| Compound | Symmetry | Functional | Result |
|---|---|---|---|
| orthorhombic C$_{12}$H$_{13}$Si$_3$O$_6$ | Pna2$_1$ | ML-r2SCAN+rVV10 | m$_h$* 8 m0 |
| orthorhombic Cd$_6$Se$_{13}$SiSn$_3$ | Pmm2 | ML-r2SCAN+rVV10 | m$_h$* 1.2 m0 |
| monoclinic Ba$_2$GaMoO$_6$ | P2$_1$/c | ML-r2SCAN+U | m$_h$* 5 m0 |
| orthorhombic Mg$_2$S$_4$Te | Fdd2 | ML-HSE06 with spin-orbit coupling where it matters, averaged at 300 K, over all directions | average hole effective mass (HSE06) 0.7 m0 |
| triclinic AgIn$_3$La$_6$Te$_{14}$ | P-1 | ML-r²SCAN | m$_h$* 0.9 m0 |
| Li3PSe3S2 | P21 | ML-r²SCAN | m$_h$* 1.8 m0 |
| orthorhombic Mg$_3$Na$_2$S$_4$ | Ibam | ML-r2SCAN+rVV10 | m$_h$* 1.9 m0 |
| rhombohedral Fe$_2$NiO$_6$Pd | R3 | ML-r2SCAN+U | m$_h$* 4 m0 |
| Cs3Sn2I2H5 | I4/mmm | ML-r2SCAN+rVV10 | m$_h$* 0.31 m0 |
| tetragonal HfO$_{39}$Si$_3$Sr$_{11}$Ti$_7$V$_3$ | I4mm | ML-r2SCAN+U | m$_h$* 8 m0 |
| triclinic Ge$_4$H$_{14}$N$_{16}$O$_2$ | P-1 | ML-r2SCAN+rVV10 | m$_h$* 8 m0 |
| Cs2Na3TlPb6Cl18 | R3 | ML-r2SCAN+rVV10 | m$_h$* 1.0 m0 |
| ZnAu2(BiCl)8·8H2O | P-1 | ML-r2SCAN+rVV10 | m$_h$* 3 m0 |
| Na2AgSb | Cm | ML-r2SCAN+rVV10 | m$_h$* 0.4 m0 |
| orthorhombic Na$_8$O$_{12}$Rb$_4$Ru$_3$ | C222$_1$ | ML-r²SCAN | m$_h$* 35 m0 |
| rhombohedral Fr$_2$O$_{12}$SiTe$_3$ | R-3m | ML-r²SCAN | m$_h$* 3.1 m0 |